Crystal & Symmetry & Method & Bulk modulus [GPa] \\
\hline
MgPdZn & Imma & ML-r2SCAN & 107 \\